Estimated by a model fitted to DFT

compound  functional  remark  work of interfacial separation [J/m2]
tetragonal ZnGeAs$_2$(101)/tetragonal AlInAs$_2$(100) [zincblende (110)]  ML-predicted r2SCAN+rVV10  -  0.92
cubic TmIn$_3$(110)/hexagonal TaSi$_2$(10$\bar{1}$1)  ML-predicted r2SCAN+rVV10  -  2.41
orthorhombic BiGaO$_3$(010)/4H SiC(11$\bar{2}$0)  ML-predicted r2SCAN+rVV10  -  0.69
hexagonal CuAlO$_2$(10$\bar{1}$0)/cubic ZnSe(100)  ML-predicted r2SCAN+rVV10  -  0.55
Pm-3m SrTl(110) on Pm-3m PrCd(110)  ML-predicted r2SCAN+rVV10  -  1.69
Pm-3m Pd3Sn(111) on P4/mmm TiAl(001)  ML-predicted r2SCAN+rVV10  -  4.08
Fm-3m Ir(110) on Pnma Ca2Si(001)  ML-predicted r2SCAN+rVV10  this method failed a lab check: work of separation  3.6
P63/mmc Ti(0001) on Pc Ag2ZnSiO4(010)  ML-predicted r2SCAN+rVV10  this method failed a lab check: work of separation  3.66
tetragonal CuAl$_2$(110)/tetragonal PrOBr(001)  ML-predicted r2SCAN+rVV10  this method failed a lab check: work of separation  0.29
cubic ThTe(111)/cubic PrMg(110)  ML-predicted r2SCAN+rVV10  -  1.55
orthorhombic Cu$_3$Al(021)/cubic YSe(100)  ML-predicted r2SCAN+rVV10  -  1.9
cubic TbMg(100)/tetragonal Sr$_4$As$_2$O(001)  ML-predicted r2SCAN+rVV10  this method failed a lab check: work of separation  1.09
tetragonal PrOI(001)/orthorhombic Sr$_2$In$_2$O$_5$(100)  ML-predicted r2SCAN+rVV10  -  0.79
rhombohedral CaSnO$_3$(01$\bar{1}$2)/hexagonal WSe$_2$(0001)  ML-predicted r2SCAN+rVV10  -  0.42
Pbam Y4C5(010) on Pnma PbCl2(001)  ML-predicted r2SCAN+rVV10  this method failed a lab check: work of separation  1.33
cubic PbTe(100)/orthorhombic BaGeO$_3$(001)  ML-predicted r2SCAN+rVV10  -  0.59